Machine-learning estimates, not calculations

The 1NN complex of one Al atom in place of a host Si atom with Sc at a site normally held by Si in 3C-SiC was studied in ML-estimated HSE06, where its binding energy of the neutral pair equals 0.39 eV. Within ML-predicted HSE06, the Sn_Al-Zn_Al complex in wurtzite AlN [P63mc] is found to have a binding energy with the Fermi level at the valence band's top of -0.03 eV.